Compound & Space group & System & Theory & Remark & Result \\
\hline
Zn4SeTe3 & P-43m & Te migration by the vacancy mechanism, charge: -2, path: the easiest & ML-HSE06 on a learned potential's paths & - & diffusion energy barrier 1.66 eV \\
Rb-Zn-Bi compound RbZnBi & P6$_{3}$/mmc, no. 194 & - & ML-r2SCAN & - & bulk modulus B 23.7 GPa \\
Fe-Co-Rh compound FeCo$_{2}$Rh & P4/mmm, no. 123 & - & ML-r2SCAN & - & bulk modulus B 204 GPa \\
GaAs0.75P0.1875Sb0.0625/GaAs on In0.25Ga0.75As(110) & - & - & ML-HSE06 with spin–orbit coupling & this method failed a lab check & barrier height for electrons going from the first layer to the second layer -0.04 eV \\
Ga$_{0.875}$In$_{0.125}$N/Mg$_{0.125}$Cd$_{0.0625}$Zn$_{0.8125}$O heterostructure, coherently strained to (0001)-oriented GaN & - & - & ML-HSE06 with spin–orbit coupling & this method failed a lab check & barrier height for electrons going from the first layer to the second layer -0.02 eV \\
calcium manganese bromide CaMnBr$_{3}$ & Cmcm, no. 63 & - & ML-r²SCAN+rVV10 & - & conduction-band effective mass 1.60 mₑ \\
KReO4 & F-43m & - & ML-PBE0 & without LO-TO splitting & highest Γ-point phonon frequency 1030 cm-1 \\
Ba$_{4}$In$_{2}$Te$_{2}$Se$_{5}$ & P4/mbm, no. 127 & point defect N$_{\mathrm{Te}}$ & ML-r²SCAN+rVV10 with HSE06 band edges & further charges may be stable & (0/1-) charge transition level above the VBM 1.26 eV \\